# Properties predicted by machine learning for possibly hypothetical materials (not simulated directly)

## Cs8Ga11Cl in R-3c
ML-r2SCAN results
estimated bandgap: 1.00 eV

## Al5Rh2Zn5 intermetallic in C2/m
ML-r2SCAN results
plasma energy ħω_p: 4.92 eV

## ScSi3N5 in Pnma, neutral N-site vacancy, in the nitrogen-rich limit
ML-r2SCAN results
E_f: 4.25 eV

## Co9Ni3C4O20 in P63/m
ML-r²SCAN+U and HSE06 results
ε∞: 3.86

## C3S2 in Cmce, B on the C site
an ML model of the study of a defect (r²SCAN+rVV10, against HSE06's band edges) results
remark: further charges may be stable
ΔHf of the defect at EF = E_VBM + Eg/2 in its most favorable growth limit: 1.11 eV

## Cu2ZnGeS4 in Pna21
ML-r2SCAN results
ε(0): 9.9

## CaV2TeO8 in C2/m
ML-r2SCAN results
hole eff. mass: 2.66 m0

## NaHgPdSe3Br7 in P3m1
ML-r²SCAN+rVV10 results
effective mass of electrons: 1.03 m0

## amorphous Si55Bi45 oxide
ML-r²SCAN with HSE06's shift results
remark: a learned potential made the glass; this method failed a lab check
estimated optical band gap (Tauc): 4.19 eV

## Ga5Al2 intermetallic in P4/mbm, (100) face
ML-r2SCAN results
WF: 4.26 eV

## calcium indium arsenide Ca3In2As4 in C2/m
ML-HSE06 results
estimated bandgap: 0.60 eV

## InAsO3 in R3c
ML-r²SCAN+U results
formation enthalpy: -1.58 eV/atom

## MnFe3Ga2 intermetallic in P-3m1, (0001) face
ML-r2SCAN results
WF: 4.17 eV

## Ti10ZnBi3Mo2O10 in Pnma
ML-PBEsol results
ρ(300 K): 59 μΩ-cm

## Mg6BeZn3Cd4Cu2O16 in P-1
ML-r2SCAN results
average linear thermal expansivity at room temperature: 8.9 ppm/°C

## Pt3Mg on amorphous SiO2
ML-r2SCAN results
remark: a learned potential made the glass
work of adhesion Wad for rigid separation: 1.05 J/m^2

## Cd2SeTe(001) contacted by VPd3
ML-r2SCAN results
interfacial energy: 0.55 J/m^2

## nickel platinum antimonide Ni8Pt2Sb in C2/m
ML-r2SCAN results
B0: 205 GPa

## Ra2ZnCu2HgO6 in P4/mmm
ML-r2SCAN results
hole eff. mass: 0.66 m0

## InGaAlSb3 in Imm2, (100) surface
ML-r²SCAN+rVV10 results
specific surface energy: 0.64 J/m^2

## Nb4InGaC2 in P-6m2, C and In on each other's sites, charge: 0
ML-r2SCAN results
energy cost of swapping two nearby atoms: 4.89 eV

## CoSi2(111)/single-layer h-BN junction
ML-r²SCAN+rVV10 with HSE06 band edges results
remark: this method failed a lab check
n-type Schottky barrier height: 3.82 eV

## ordered SnTe0.5Se0.5 in R-3m
ML-r²SCAN+rVV10 results
formation enthalpy: -0.35 eV/atom

## indium zirconium nitride In3ZrN4 in Pm-3m
ML-PBEsol results
ρ(300 K): 23.8 μΩ-cm

## Sr2P3O9 in Cc
ML-r²SCAN+U results
effective mass of electrons: 1.08 m0

## P63mc AlN(0001)A on P3121 Te(10-10)
ML-r²SCAN+rVV10 with HSE06 band edges results
valence band step from Te to AlN: -2.77 eV

## Hf5P2Se4 in P-3
ML-r²SCAN+rVV10 results
plasma energy ħω_p: 2.50 eV

## actinium scandium aluminum oxide Ac2ScAlO6 in C2/m
ML-r²SCAN+U results
modulus of rigidity: 95 GPa

## InP/MgSe0.75Te0.25 heterostructure, coherently strained to (001)-oriented Zn0.125Mg0.875Se
ML-HSE06 + SOC results
remark: this method failed a lab check
conduction band step from InP to MgSe0.75Te0.25: 0.82 eV

## Te0.62Se0.28Si0.1 glass
ML-r²SCAN+rVV10 results
remark: a learned potential made the glass
elastic modulus: 16.8 GPa

## ordered Ca0.25Sr0.75O in Cmmm, (201) face, from the bulk band edges
ML-r2SCAN results
valence band maximum below the vacuum level: 3.97 eV

## amorphous Sn61Zr39 oxide
ML-r²SCAN+rVV10 results
remark: a learned potential made the glass
mass density: 6.11 g/cm³